{"formula": "Al3 La1 O6", "sg": "C2/c, No. 15", "xc": "ML-r2SCAN+rVV10, averaged at 300 K", "average hole effective mass [m₀]": 2.65}
{"formula": "C7H5ClN4", "sg": "P-1, No. 2", "xc": "ML-r2SCAN+rVV10", "hole eff. mass [m₀]": 6.9}
{"formula": "C7H9N", "sg": "C2/c", "xc": "ML-DFT (r2SCAN)", "hole eff. mass [m₀]": 5.7}
{"formula": "Al2 O8 Si2 Sr1", "sg": "P1, No. 1", "xc": "ML-DFT (r2SCAN)", "hole eff. mass [m₀]": 10.9}